compound & space group & case & theory & result \\
\hline
MgZn7O8 & P3m1 & temperature: 300 & ML-DFT (r2SCAN) & isotope-pure κ$_{ph}$ at room temperature, averaged over directions (BTE, r2SCAN) 33 W/m·K \\
Cd$_{6}$Cr$_{2}$O$_{18}$Si$_{3}$ & Pnma & - & ML-DFT (r2SCAN) & isotope-pure κ$_{ph}$ at room temperature, averaged over directions (BTE, r2SCAN) 1.24 W/m·K \\
Li$_{8}$Mg$_{3}$S$_{10}$Zn$_{3}$ & Pmm2 & - & ML-r2SCAN+rVV10 & isotope-pure κ$_{ph}$ at room temperature, averaged over directions (BTE, r2SCAN) 6.3 W/m·K \\
Bi$_{3}$S$_{6}$Y & C2/m & temperature: 300 & ML-r2SCAN+rVV10 & isotope-pure κ$_{ph}$ at room temperature, averaged over directions (BTE, r2SCAN) 1.80 W/m·K \\
clinopyroxene CaGe$_{2}$NiO$_{6}$ & - & T = 300 K & ML-DFT (r2SCAN) & monoisotopic lattice thermal conductivity 6.0 W/m·K \\
As$_{2}$Ca$_{3}$CrCu$_{4}$O$_{14}$ & P2$_{1}$/m & T = 300 K & ML-r2SCAN+U & monoisotopic lattice thermal conductivity 2.29 W/m·K \\
Cs9V3CuO3F18 & I4mm & at 300 K & ML-r2SCAN+U & monoisotopic lattice thermal conductivity 0.56 W/m·K \\
ClH$_{3}$Mn$_{2}$ & P$\bar{3}$m1 & T = 300 K & ML-DFT (r2SCAN) & monoisotopic lattice thermal conductivity 2.96 W/m·K \\